compound, symmetry, method, reflectance at a wavelength of 650 nm [%]
PbPt24Ni7, Pm-3m, ML-r2SCAN, 71
Ba2AgGa3, Fmmm, ML-r2SCAN, 57
MgSbS2, P2/c, ML-r2SCAN+rVV10, 42
Ni12BiP2Ir10, C2/m, ML-r2SCAN, 67
NiPd3Sb8, R-3, ML-r2SCAN, 63
In2YO6, P-31m, ML-r2SCAN+U, 8
MoTa6N7, P-6, ML-r2SCAN, 49
Ba5Cu4Ag, P42mc, ML-r2SCAN, 41